A fitted model's guesses for real and hypothetical materials (not calculations).

Formula, Space group, Functional, Result
orthorhombic AgZnGaO3(011) surface, "C2221, #20", an ML model of the study of adsorption in HSE06 (starting from r2SCAN's structures), adsorption energy E_ads of S at the HSE06 level 0.53 eV
monoclinic Y3Te2Se(131) surface, "C2/m, #12", ML-RPBE, adsorption energy of atomic hydrogen at the GGA-RPBE level -0.12 eV